Machine-learning estimates, not calculations

I4/mmm Pt2Si(101) on Pm-3m ZrRu(111) by ML-r2SCAN+rVV10 => work of interfacial separation 3.57 J m-2
rhombohedral KNdTe2(10-14) covered by rhombohedral Pt3Te4(0001) by ML-r2SCAN+rVV10 (remark: this method failed a lab check: work of separation) => work of interfacial separation 0.43 J m-2
Ir(001)/Sr-terminated SrMoO3(001) (cubic perovskite type) interface by ML-r2SCAN+rVV10 (remark: this method has passed no lab check, and failed one on pairs that react) => work of separation (WoS) 1.83 J m-2
Pnnm RuSb2(010) on Fddd SrN6(011) by ML-r2SCAN+rVV10 => work of interfacial separation 0.57 J m-2
Na(110) on Nb2O5(100) (B-type pentoxide structure) by ML-r2SCAN+rVV10 (remark: this method failed a lab check: a work of adhesion's change between two substrates) => work of separation (WoS) 1.37 J m-2
Pm-3m YPt3(100) on P6/mmm TaB2(10-11) by ML-r2SCAN+rVV10 => work of interfacial separation 3.93 J m-2
P-3m1 Ho2O2Se(0001) on P4mm BaTiO3(100) by ML-r2SCAN+rVV10 => work of interfacial separation 1.61 J m-2
orthorhombic ScGe2(010) covered by L12 NbIr3(110) by ML-r2SCAN+rVV10 => work of interfacial separation 4.96 J m-2
F-43m TiNiSn(110) on Pm-3m LaAlO3(110) by ML-r2SCAN+rVV10 => work of interfacial separation 1.96 J m-2
monoclinic As2Te3(100) covered by hexagonal Ta4AlC3(0001) by ML-r2SCAN+rVV10 (remark: this method failed a lab check: work of separation) => work of interfacial separation 2.82 J m-2
half-Heusler NdPdBi(110) covered by hexagonal Ru(10-11) by ML-r2SCAN+rVV10 (remark: this method failed a lab check: work of separation) => work of interfacial separation 3.11 J m-2
zircon-type NbBO4(110) covered by orthorhombic W2C(010) by ML-r2SCAN+rVV10 (remark: this method failed a lab check: work of separation) => work of interfacial separation 2.33 J m-2